# Approximate values from a learned model for known or invented materials (not first-principles results)

We ran ML-r²SCAN+rVV10 on 1L ZrSe3 in contact with Nb(110) and found that its unrelaxed work of separation is 4.21 J/m². When 1L BiOI in contact with Ag(100) is calculated with ML-r²SCAN+rVV10, the unrelaxed work of separation is 0.50 J/m². We ran ML-r²SCAN+rVV10 on monolayer MoSi2N4 on Cd(10-10) and found that its unrelaxed work of separation is 0.32 J/m². When 1L phosphorene in contact with CoSi2(110) is calculated with ML-r²SCAN+rVV10, the unrelaxed work of separation is 1.93 J/m². When 1L MoTe2 in contact with graphite is calculated with ML-r²SCAN+rVV10, the unrelaxed work of separation is 0.33 J/m². When 1L SnSe2 in contact with Ag(111) is calculated with ML-r²SCAN+rVV10, the unrelaxed work of separation is 1.04 J/m². We ran ML-r²SCAN+rVV10 on 1L Bi2Se3 in contact with Ta(110) and found that its unrelaxed work of separation is 5.49 J/m². When 1L MoSi2N4 in contact with Os(0001) is calculated with ML-r²SCAN+rVV10, the unrelaxed work of separation is 0.45 J/m². We ran ML-r²SCAN+rVV10 on 1L WSi2N4 in contact with TiS2 and found that its unrelaxed work of separation is 0.30 J/m². When 1L ZrS2 in contact with Tl(0001) is calculated with ML-r²SCAN+rVV10, the unrelaxed work of separation is 0.64 J/m². We ran ML-r²SCAN+rVV10 on monolayer GeS on Re(0001) and found that its unrelaxed work of separation is 2.74 J/m². We ran ML-r²SCAN+rVV10 on 1L MoSi2N4 in contact with HfTe2 and found that its unrelaxed work of separation is 0.27 J/m².